| Compound | Space group | System | Functional | Surface energy γ [J/m^2] |
|---|---|---|---|---|
| Tl2MgSiTe3S(111) slab | Cm | - | ML-r2SCAN+rVV10 | 0.33 |
| Hf2WO6(201) slab | P21/c | - | ML-r2SCAN+rVV10 | 1.69 |
| BaNiGaO | P4/nmm | (111) surface | ML-r2SCAN+rVV10 | 0.77 |
| EuZnIn3(112) slab | I4mm | - | ML-r2SCAN | 0.66 |
| Y2CdSe4(001) slab | Pnma | - | ML-r2SCAN | 0.55 |
| Ca2FeIr2(010) slab | Immm | - | ML-r2SCAN | 1.21 |
| HfGa2ReSbN2(010) slab | Cmmm | - | ML-r2SCAN | 0.26 |
| ordered Hf1.5Zr0.3Ti0.2Sc(10-14) slab | R-3m | - | ML-r2SCAN | 1.72 |
| Fe2BiO | I41/amd | (001) surface | ML-r2SCAN | 0.31 |
| Ti8W17Al7(110) slab | Fm-3m | - | ML-r2SCAN | 2.55 |
| NaLiZnSe2 | P3m1 | (10-12) surface | ML-r2SCAN | 0.38 |
| Mg2PtNpO8(132) slab | Cmmm | - | ML-r2SCAN | 0.89 |
| strontium hydroxyfluoride(001) slab | P212121 | - | ML-r2SCAN | 0.50 |
| ThTi4N3 | P63/mmc | (10-11) surface | ML-r2SCAN | 1.82 |
| Cu7Pd6(10-11) slab | R-3m | - | ML-r2SCAN | 1.60 |
| CaB7(011) slab | Imma | - | ML-r2SCAN+rVV10 | 2.73 |
| MgSnP2O7(011) slab | P21/c | - | ML-r2SCAN | 0.51 |
| ordered Sr2Ge0.5Si0.5O4(110) slab | F-43m | - | ML-r2SCAN | 0.91 |
| Sr7PdF16 | R-3m | (01-18) surface | ML-r2SCAN | 0.53 |
| La2AuSi2 | P4/mbm | (211) surface | ML-PBEsol | 1.02 |
| Ca6PtBi2(21-30) slab | P-62m | - | ML-r2SCAN+rVV10 | 0.70 |
| magnesium nitride(10-11) slab | P-3m1 | - | ML-r2SCAN+D4 | 1.27 |
| NiSnSe(110) slab | P213 | - | ML-r2SCAN+rVV10 | 1.06 |
| ordered SrSn0.5Ge0.5N2(110) slab | Pmn21 | - | ML-r2SCAN+rVV10 | 0.91 |